Machine-learning estimates, not calculations

Crystal; Symmetry; System; Functional; Remark; Result
zinc-blende ZnSe; -; Mg atom occupying a Zn site next to a Mn_i interstitial; ML-HSE06; shallow levels aren't counted; transition level above valence band (+1/0) 1.91 eV
silicon; -; Ag on Si's site next to N on Si's site; ML-HSE06; -; energy lowering upon pairing, Ag_Si(0) + N_Si(+1) → Ag_Si–N_Si(+1) 1.61 eV
monoclinic ZrO2; -; extra O atom between lattice sites directly beside one Sr atom in place of a host Zr atom; ML-estimated HSE06; -; binding energy (positive if they attract) (Fermi level at the host's own trapped hole's level) 0.2 eV
β-Si3N4; P63/m; Sc_Si substitutional defect next to substitutional Be on the Si site; ML-predicted HSE06; shallow levels aren't counted; thermodynamic +1/0 level above the valence band 0.27 eV
bulk 2H-MoS2; -; substitutional Nb on the Mo site paired with C occupying one Mo site at nearest-neighbour distance; surrogate HSE06; shallow levels aren't counted; -1/-2 level, VBM-referenced 0.83 eV
InGaZnO4; -; Te in interstitial configuration with charge +2, ordered crystalline; estimated r2SCAN; -; migration enthalpy 1.21 eV
MgO; Fm-3m; C substituting for O and Li on the Mg sublattice side by side; ML-predicted HSE06; shallow levels aren't counted; -2/-3 charge-state transition energy above the VBM 4.96 eV
Y2O3; Ia-3; +1 state of interstitial Pd, bixbyite; ML-r2SCAN; -; energy barrier for diffusion (excluding formation) 0.82 eV
monoclinic HfO2; -; first-neighbour pair formed by the C-on-O substitution and the Fe interstitial; ML-HSE06; -; binding energy (positive if they attract) (C_O(0) + Fe_i(+1) → C_O–Fe_i(+1)) 1.93 eV
zinc-blende CdTe; -; Ag on the Cd sublattice immediately neighbouring Na substituting for Cd; surrogate HSE06; -; pair binding energy for a Fermi level at the valence band's top 0.17 eV
wurtzite GaN; -; substitutional Y on the Ga sublattice beside a Fe atom occupying a Ga site; ML-predicted HSE06; -; pair binding energy at total charge +1 0.13 eV
In2O3; Ia-3; Mn migration by the interstitial mechanism, bixbyite, charge +1; ML-r2SCAN; -; kinetic barrier to long-range diffusion 0.85 eV
α-quartz SiO2; -; Fe occupying one Si site directly beside Ge on the Si sublattice; ML-HSE06; -; pair binding energy at total charge 0 0.06 eV
beta-Ga2O3; C2/m; empty O lattice site with a single Sb atom replacing Ga as its nearest neighbour; estimated HSE06; shallow levels aren't counted; ε(+1/0) above the valence band maximum 3.43 eV
4H-SiC; -; complex of aluminum replacing a silicon atom and an iron atom at an interstitial site; ML-HSE06; shallow levels aren't counted; ε(+1/0) referenced to the valence band edge 0.96 eV
rhombohedral LaAlO3; R-3c; single C interstitial with substitutional Ca on the Al site as its nearest neighbour; ML-estimated HSE06; shallow levels aren't counted; (-1/-2) level measured from the valence band maximum 4.05 eV